According to ML-r²SCAN, Nb6Mo4W2O33 (space group Cm, #8) has an estimated band-gap energy of 2.13 eV. According to ML-r²SCAN with hybrid band edges, amorphous Hf0.5Ho0.5O1.5N0.17 on 4H-SiC (remark: a learned potential made the glass; this method failed a lab check; 4f levels left out) has a conduction-edge offset (Hf0.5Ho0.5O1.5N0.17 relative to 4H-SiC) of 0.36 eV. At the ML-HSE06 level, LaScIn13Mo2Pd2 (space group P4/mmm, #123) shows an estimated band-gap energy of 0.00 eV. According to ML-r²SCAN, BaZn2N2 (101) (space group Pnma, #62) has an ionization energy of 2.40 eV.